Estimates for ideal, clean interfaces

compound  method  remark  work of separation [J/m²]
Pm-3m BaNbO3(100) on Pnma LaYO3(001)  estimated r2SCAN+rVV10  this method failed a lab check: work of separation  1.6
ZrRh3 (110) grown on HfB2 (0001)  estimated r2SCAN+rVV10  -  6.1
rhombohedral BaTiO3 (11-20) grown on ZrOS (110)  estimated r2SCAN+rVV10  -  1.5
Ta2C (0001) grown on VNi3 (101)  estimated r2SCAN+rVV10  -  5.6
RbSmS2 (0001) grown on Rb2PbCl6 (111)  estimated r2SCAN+rVV10  -  0.5
Pmmn Cu3Ge(100) on F-43m InSb(111)A  estimated r2SCAN+rVV10  this method failed a lab check: work of separation  1.2
RuAl2 (111) grown on Te (10-10)  estimated r2SCAN+rVV10  -  1.7
CaPtO3 (010) grown on Ba2ZnAs2 (110)  estimated r2SCAN+rVV10  -  2
F-43m TiNiSn(100) on Pnma MoO3(100)  estimated r2SCAN+rVV10  -  1.8
LaCu2 (0001) grown on TlInTe2 (100)  estimated r2SCAN+rVV10  this method failed a lab check: work of separation  1.5
Pd4Se (100) grown on SmSF (001)  estimated r2SCAN+rVV10  this method failed a lab check: work of separation  1.7
Ir3Si (101) grown on ZrH2 (112)  estimated r2SCAN+rVV10  -  3.3
WSi2 (101) grown on Zr2N2S (0001)  estimated r2SCAN+rVV10  this method failed a lab check: work of separation  2.1
Fd-3m HfW2(111) on Fm-3m Li3Sb(110)  estimated r2SCAN+rVV10  this method failed a lab check: work of separation  2.3
NbPd3 (101) grown on Zn (0001)  estimated r2SCAN+rVV10  -  3.2
Pm-3m TmTl(111) on R-3m B6P(0001)  estimated r2SCAN+rVV10  this method failed a lab check: work of separation  3